tetragonal AgTlGaAlS4 in I-4, #82, (101) face
functional: ML-r2SCAN+rVV10
surface energy: 0.46 J/m²

tetragonal SrNa3Si in P4mm, #99, (001) face
functional: ML-r2SCAN
surface energy: 0.27 J/m²

CeSO5 in C2/c, (110) surface
functional: ML-r2SCAN
surface energy: 0.39 J/m²

FeAsO4 in I-4, (210) surface
functional: ML-r2SCAN+U+rVV10
surface energy: 0.79 J/m²

cubic Na2WO4, (100) face
functional: ML-r2SCAN
surface energy: 0.58 J/m²

Mn6CuAl in P4/mmm, (001) surface
functional: ML-r2SCAN
surface energy: 1.74 J/m²

tetragonal Zr3Si in P42/n, #86, (101) face
functional: ML-r2SCAN+rVV10
surface energy: 2.11 J/m²

tetragonal NbGa3 in I4/mmm, #139, (101) face
functional: ML-r2SCAN+rVV10
surface energy: 1.74 J/m²

Al4SbAs3 in P-43m, (111) surface
functional: ML-r2SCAN+rVV10
surface energy: 1.14 J/m²

orthorhombic MgSn in Cmcm, #63, (111) face
functional: ML-r2SCAN+rVV10
surface energy: 0.56 J/m²

trigonal Sn8Al4ScO3 in P-3m1, #164, (01-12) face
functional: ML-r2SCAN
surface energy: 0.56 J/m²

tetragonal YScMg6 in P4/mmm, #123, (103) face
functional: ML-r2SCAN
surface energy: 0.99 J/m²

Ti2Se3S in P-3m1, (0001) surface
functional: ML-r2SCAN+rVV10
surface energy: 0.16 J/m²

CaVB4 in P6/mmm, (10-12) surface
functional: ML-r2SCAN
surface energy: 1.93 J/m²

orthorhombic Na2GdCl5 in Pnma, #62, (110) face
functional: ML-r2SCAN
surface energy: 0.25 J/m²

trigonal Sr2Cd6In in P-3m1, #164, (0001) face
functional: ML-r2SCAN
surface energy: 0.62 J/m²